Surrogate-model predictions

With surrogate HSE06, we obtain for an extra C atom between lattice sites in the first coordination shell of a single Sc atom replacing C in 4H-SiC (remark: shallow levels aren't counted) a transition level above valence band (0/-1) of 2.43 eV.
With ML-HSE06, we obtain for the Al vacancy and K occupying one Al site on neighbouring sites in wurtzite AlN (space group P63mc) a charge-neutral pair binding energy of 2.94 eV.
Calculations on the Cu_i-N_i complex in alpha-quartz SiO2 (space group P3221) with estimated HSE06 (remark: shallow levels aren't counted) yield a +1/0 ionization level above the VBM of 3.03 eV.
Calculations on a Se_O substitution next to interstitial Cr in monoclinic HfO2 (space group P21/c) with surrogate HSE06 (remark: shallow levels aren't counted) yield an energy of the +6/+5 transition above the valence band top of 0.8 eV.
Calculations on interstitial Be next to interstitial N in wurtzite GaN with ML-estimated HSE06 yield a binding energy in the neutral charge state of 3.25 eV.
With ML-estimated r2SCAN, we obtain for interstitial Bi diffusion in HfZrO4 (space group Pc) (ordered ferroelectric, charge +1) a migration barrier of 1.37 eV.
Calculations on F on O's site next to S on O's site in m-ZrO2 with ML-estimated HSE06 yield a complex binding energy with E_F at the conduction band's bottom of 0.37 eV.
With ML-predicted HSE06, we obtain for Nb on Al's site next to a vacancy of Al in zinc-blende AlAs a binding energy (positive if they attract) (Nb_Al(+1) + v_Al(-2) → Nb_Al–v_Al(-1)) of 1.54 eV.